crystal  space group  method  spin splitting Δ_CB [meV]
La2CoAlSe6  R-3  ML-r2SCAN with spin–orbit coupling  0.0